ZnYCsTe₃ [Cmcm] was studied in ML-DD-r2SCANH with spin-orbit coupling, where its excess of the least direct gap over the band gap by DD-r2SCANH equals 0.03 eV. ZnAgCsGeB₄ [I4̄] was studied in ML-r2SCAN+rVV10, where its cohesive energy equals 4.4 eV/atom. Within ML-r2SCAN, Hf₂Ba₃O₇ [I4/mmm] is found to have a hole polaron mass of 7 m_e. Within ML-r2SCAN, Zn3Co [R-3m] is found to have an interband ε2 (0.75 eV) of 39.